According to ML-r2SCAN+rVV10, S₃C₂ in P3̄m1, trigonal (remark: without LO-TO splitting) has a highest-frequency Γ mode without LO–TO splitting of 1311 cm⁻¹.

According to ML-DFT-r2SCAN, Na₂CdGeS₄ in Pmn2₁, orthorhombic (remark: without LO-TO splitting) has a highest-frequency Γ mode without LO–TO splitting of 392 cm⁻¹.

At the ML-DFT-HSE06 level, TiCo2SiN4 in Pna21 (remark: without LO-TO splitting) shows a highest-frequency Γ mode without LO–TO splitting of 926 cm⁻¹.

According to ML-DFT-r2SCAN, double perovskite La₂MgSnO₆ (remark: without LO-TO splitting) has a highest-frequency Γ mode without LO–TO splitting of 656 cm⁻¹.

At the ML-r2SCAN+rVV10 level, Ac₄GeTe₇ in P3̄m1, trigonal (remark: without LO-TO splitting) shows a highest-frequency Γ mode without LO–TO splitting of 141 cm⁻¹.

According to ML-DFT-r2SCAN, SmHo₃Au₈BrCl₃O₁₆ in R3̄m, rhombohedral (remark: without LO-TO splitting) has a highest-frequency Γ mode without LO–TO splitting of 746 cm⁻¹.

At the ML-r2SCANh level, KMg₄SbTe₃ in P3̄m1, trigonal (remark: without LO-TO splitting) shows a highest-frequency Γ mode without LO–TO splitting of 302 cm⁻¹.

At the ML-r2SCAN+rVV10 level, KGa₃GeI₆Br₃ in P2₁, monoclinic (remark: without LO-TO splitting) shows a highest-frequency Γ mode without LO–TO splitting of 256 cm⁻¹.